Machine-learning estimates, not calculations

| Crystal | Method | Work of separation per unit area [J m-2] |
|---|---|---|
| orthorhombic Cu2GeTe3(101) grown on hexagonal Tc(0001) | surrogate r2SCAN+rVV10 | 2.42 |
| tetragonal SnO2(100) grown on rhombohedral MgAl2Se4(0001) | surrogate r2SCAN+rVV10 | 0.33 |
| cubic Ti2C(100) grown on cubic LaPd3(100) | surrogate r2SCAN+rVV10 | 4.09 |
| P63/mmc Ti3SiC2(0001) on P42/mnm RuO2(101) | surrogate r2SCAN+rVV10 | 5.64 |
| cubic NbRh3(100) grown on cubic HoTl(100) | surrogate r2SCAN+rVV10 | 4.54 |
| hexagonal PtSn(10-11) grown on tetragonal Ti4O5(001) | surrogate r2SCAN+rVV10 | 2.21 |
| hexagonal LaZn5(10-10) grown on orthorhombic V2B3(010) | surrogate r2SCAN+rVV10 | 3.75 |
| cubic Co2FeAl(111) grown on cubic TbZn(110) | surrogate r2SCAN+rVV10 | 3.72 |